Values estimated by a neural network for possibly hypothetical materials (not simulated directly):

According to ML-r2SCAN, AuRbSiS3 in C2/m has a r2SCAN band gap before spin-orbit correction of 2.17 eV.

According to ML-r2SCAN, Hg4In2Y2Li2S11 in P-1 has a r2SCAN band gap before spin-orbit correction of 1.92 eV.

According to ML-r2SCAN, Ba6RaSiPtO8 in P21212 has a r2SCAN band gap before spin-orbit correction of 2.27 eV.

According to ML-r2SCAN, Li2GeOS2 in Cmc21 has a r2SCAN band gap before spin-orbit correction of 3.22 eV.

According to ML-r2SCAN, Ag2NpRbTe3S in P-1 has a r2SCAN band gap before spin-orbit correction of 0.32 eV.

At the ML-r2SCAN level, CrNa3O4F in P-43m shows a r2SCAN band gap before spin-orbit correction of 3.30 eV.

According to ML-r2SCAN, KTlAg2Cl6 in R-3 has a r2SCAN band gap before spin-orbit correction of 1.63 eV.

At the ML-r2SCAN level, ordered Cs0.6Li0.4Cl in Imm2 shows a r2SCAN band gap before spin-orbit correction of 5.71 eV.

At the ML-r2SCAN level, LaY3ScIn3N8 in Pmc21 shows a r2SCAN band gap before spin-orbit correction of 1.31 eV.

According to ML-r2SCAN, Na2C6O4Br2·4H2O in P-1 has a r2SCAN band gap before spin-orbit correction of 2.93 eV.

At the ML-r2SCAN level, Cs3HF2 in P-3m1 shows a r2SCAN band gap before spin-orbit correction of 3.53 eV.

At the ML-r2SCAN level, YBS3 in P21/c shows a r2SCAN band gap before spin-orbit correction of 2.34 eV.